Machine-learning estimates, not calculations

Formula & Method & Remark & Work of separation [J/m²] \\
\hline
trigonal GeO$_{2}$(10$\bar{1}$1) on an InAs(110) substrate & estimated r2SCAN+rVV10 & - & 0.9 \\
TaB(010) on a NdRhO$_{3}$(100) substrate & estimated r2SCAN+rVV10 & this method failed a lab check: work of separation & 5.3 \\
orthorhombic NbB(001) deposited on cubic Tl2PtCl6(111) & estimated r2SCAN+rVV10 & this method failed a lab check: work of separation & 1.4 \\
NbSe$_{3}$(001) on an Ag(111) substrate & estimated r2SCAN+rVV10 & - & 1 \\